Estimated by a model fitted to DFT

ZrSi2(001) [Cmcm] deposited on SiO2(100) [I-42d]
functional: estimated r²SCAN+rVV10
remark: this method failed a lab check: work of separation
interface separation energy: 1.8 J m⁻²

YSi2(001) [I41/amd] deposited on LiPd(0001) [P-6m2]
functional: estimated r²SCAN+rVV10
interface separation energy: 3 J m⁻²

Ga7Te10(01-12) [R32] deposited on CuAlO2(11-20) [R-3m]
functional: estimated r²SCAN+rVV10
interface separation energy: 0.6 J m⁻²

PtSn(10-10) [P63/mmc] deposited on TiNb3O6(10-11) [R-3]
functional: estimated r²SCAN+rVV10
remark: this method failed a lab check: work of separation
interface separation energy: 0.8 J m⁻²

NbPd3(101) [I4/mmm] deposited on YZn(111) [Pm-3m]
functional: estimated r²SCAN+rVV10
interface separation energy: 3.7 J m⁻²

CuAu(101)–Y2O3(110) (bixbyite structure) interface
functional: estimated r²SCAN+rVV10
remark: this method failed a lab check: a work of adhesion's change between two substrates
work of interfacial separation per unit area: 1 J m⁻²

Cr3C2(101) [Pnma] deposited on CrO2(110) [P42/mnm]
functional: estimated r²SCAN+rVV10
interface separation energy: 3.4 J m⁻²

P63/mcm Ti5Si3(10-10) on C2/m NbSb2(001)
functional: estimated r²SCAN+rVV10
interface separation energy: 3.4 J m⁻²

YSi(111) [Cmcm] deposited on GeTe(100) [Fm-3m]
functional: estimated r²SCAN+rVV10
remark: this method failed a lab check: work of separation
interface separation energy: 1.4 J m⁻²

Ce(001)–ZrSi(210) (FeB structure) interface
functional: estimated r²SCAN+rVV10
remark: this method has passed no lab check, and failed one on pairs that react
work of interfacial separation per unit area: 2.3 J m⁻²

Fddd TiSi2(111) on I4/mcm Ta5Ge3(110)
functional: estimated r²SCAN+rVV10
interface separation energy: 3.8 J m⁻²

ThGe(100) [Fm-3m] deposited on NaBr(100) [Fm-3m]
functional: estimated r²SCAN+rVV10
remark: this method failed a lab check: work of separation
interface separation energy: 0.8 J m⁻²

TmAu(100) [Pm-3m] deposited on Ca4Bi2O(001) [I4/mmm]
functional: estimated r²SCAN+rVV10
remark: this method failed a lab check: work of separation
interface separation energy: 1.3 J m⁻²

Mg3Sb2(0001) [P-3m1] deposited on MgI2(01-11) [P-3m1]
functional: estimated r²SCAN+rVV10
interface separation energy: 0.4 J m⁻²

ZrGe(001) [Pnma] deposited on Zr5Ge3(10-10) [P63/mcm]
functional: estimated r²SCAN+rVV10
interface separation energy: 3 J m⁻²

CuTe(001) [Pmmn] deposited on PdSb2(100) [Pa-3]
functional: estimated r²SCAN+rVV10
interface separation energy: 0.4 J m⁻²